ML estimates for real and hypothetical materials (not first-principles results).

With ML-r²SCAN with HSE06's shift, we obtain for amorphous Ge0.72Mg0.28O1.72 (remark: a learned potential made the glass; this method failed a lab check) a predicted Tauc-plot optical bandgap of 4.18 eV.

Calculations on the Sb_Se–Se_Sb double antisite in SbSe2 (space group C2) (charge: 0) with ML-r²SCAN+rVV10 yield an energy required to interchange two atoms on nearby lattice sites of 1.31 eV.

Calculations on the (1 0 0) face of Ni4GeSi (space group Pnma) with ML-r²SCAN+D4 yield an electron work function of 4.69 eV.

Calculations on Hg2EuSbO6 (space group Fm-3m) with ML-r²SCAN yield an electron band mass of 5.1 mₑ.

With ML-r²SCAN+rVV10 with HSE06 band edges, we obtain for a Cd vacancy (V_Cd) in Cd3BeS4 (space group I-42m) (in the growth that favours it most) (remark: further charges may be stable) a ΔH_f (E_F = E_VBM + E_g/2) of 1.73 eV.

With ML-r²SCAN, we obtain for the Rh3In–amorphous Al2O3 interface (remark: a learned potential made the glass; this method failed a lab check) an effective workfunction Φ_eff of 4.45 eV.

With ML-r²SCAN+rVV10 with HSE06 band edges, we obtain for WS2 monolayer supported on NiAl (110) (remark: this method failed a lab check) an n-type SBH of 0.68 eV.

Calculations on the (0 1 0) face of Sr2CoPdO4 (space group Pc) (from the bulk band edges) with ML-r²SCAN+U yield an ionization potential (IP) of 3.85 eV.

Calculations on the crystalline AlZrN2–amorphous HfO2 interface with ML-r²SCAN (remark: a learned potential made the glass; this method failed a lab check) yield an effective workfunction Φ_eff of 3.42 eV.

With ML-r²SCAN, we obtain for the (100) surface of Ta5C2 (space group C2/c) a surface energy σ of 3.14 J/m².

Calculations on WCoPt (space group Imm2) with ML-r²SCAN yield an enthalpy of formation of -0.11 eV atom⁻¹.

With ML-r²SCAN, quasi-harmonic to first order, we obtain for BaRaF4 (space group I4_1/amd) an α_V/3 at 300 K (r2SCAN) of 17.9 10⁻⁶/K.